Surrogate-model predictions for possibly hypothetical materials (not simulated directly).

[ML-r2SCAN meta-GGA] monoclinic Ga2CuSr8 in C2/m: states at Fermi level = 0.62 per eV per atom
[ML-r2SCAN meta-GGA] tetragonal Sn3Ni4MgY2 in P-4m2: states at Fermi level with spin-orbit coupling = 0.616 per eV per atom
[ML-r2SCAN+rVV10] trigonal Ta2MoTe2Ni4 in P3m1: cohesive energy with spin-orbit coupling = 5.24 eV/atom
[ML-r2SCAN meta-GGA] monoclinic Al7ScN8 in Cm: hole polaron mass = 4.7 m_e
[ML-r2SCAN+SOC] rhombohedral RhY3S6 in R-3: conduction spin splitting = 0.0 meV
[ML-r2SCAN+U and HSE06] La16Ti11ReO48 in R-3: reflectance below the gap = 0.147
[ML-r2SCAN meta-GGA] TiMoAs2 in P-3m1: bulk over shear modulus = 1.66
[ML-r2SCAN meta-GGA] orthorhombic InPt9Sb2 in Cmce: permittivity at 633 nm (ε1) = 9.0
[ML-r2SCAN meta-GGA] monoclinic Pd2In2V3As4 in Pm: spin polarisation at Fermi level = 10 %
[ML-r2SCAN meta-GGA] orthorhombic NiHf2Ge in Amm2: absorption of a small sphere in water (400 to 700 nm) = 16.9 μm²/μm³
[ML-r2SCAN shifted to the HSE06 gap] NaZr2(AsO4)3 in R-3c: refractive index at 589 nm (across c) = 1.71
[ML-r2SCAN meta-GGA] triclinic Ti3CoS6 in P-1: elastic constant (C66) = 50.1 GPa
[ML-r2SCAN meta-GGA] tetragonal Bi2PoO2 in I4/mmm: net moment = 0.000 μB/atom
[ML-r2SCAN meta-GGA] orthorhombic Ru6HfY5 in Immm: volume = 19.1 Å³/atom
[ML-r2SCAN+rVV10 shifted to the HSE06 gap] triclinic C18H16ClHfO2 in P1: birefringence at 589 nm = 0.166
[ML-r2SCAN with HSE06 band edges] TaSi2 in contact with H-terminated diamond(100) (remark: this method failed a lab check): hole barrier = 0.44 eV
[ML-r2SCAN meta-GGA] trigonal Co12U3Si in P312: Debye temperature = 298 K
[ML-r2SCAN meta-GGA] orthorhombic Pd5Ru3 in Cmmm: zero point energy = 27.6 meV/atom
[ML-r2SCAN+U shifted to the HSE06 gap] CoTi(AsO4)2 in P1: efficiency of an ideal solar cell 0.5 μm thick by direct absorption = 0.9 %
[ML-r2SCAN, against HSE06's band edges] orthorhombic Mg2SiO4 in Pnma, gallium substituting for silicon: defect's deepest level, from the nearer band edge = 1.94 eV
[ML-r2SCAN meta-GGA] hexagonal Pd3Ni3La4Ba4 in P-6m2: daylight through a 10 nm film = 30.5 %
[ML-r2SCAN meta-GGA] orthorhombic Sn3Fe2Ga18Zn in Cmmm: bulk over shear modulus = 2.32
[ML-r2SCAN meta-GGA] hexagonal RhSm2Ge3 in P63/mmc: plasmonic quality −ε1/ε2 at 633 nm = 0.00
[ML-r2SCAN meta-GGA] SrIr2Ga3 in Cmcm: daylight through a 10 nm film = 40.8 %
[ML-r2SCAN meta-GGA] monoclinic V2ZnSi21O48 in C2, 300 K: frequency below which heat is carried (90%) = 419 cm-1
[ML-r2SCAN meta-GGA] monoclinic AgLa5 in Cm: vibrational free energy (298 K) = -87 meV/atom
[ML-r2SCAN+rVV10] AgZn2AlSe4 in I-42m: highest phonon frequency = 385 cm-1
[ML-r2SCAN meta-GGA] tetragonal Mo2Ti4VNb in P-4m2: sunlight absorbed by an opaque piece = 37.3 %
[ML-r2SCAN meta-GGA] monoclinic Pt3Sr2O8 in P21: highest phonon frequency = 686 cm-1
[ML-r2SCAN meta-GGA] monoclinic Sn3AlGd2As3O12 in P21/c: highest longitudinal phonon frequency at gamma = 820 cm-1
[ML-r2SCAN meta-GGA] orthorhombic In8Ta2Ti in Immm: absorption of a small sphere in water (400 to 700 nm) = 9.5 μm²/μm³
[ML-r2SCAN meta-GGA] rhombohedral ZrMgPr2O6 in R-3: hole mass (along c) = 1.18 m_e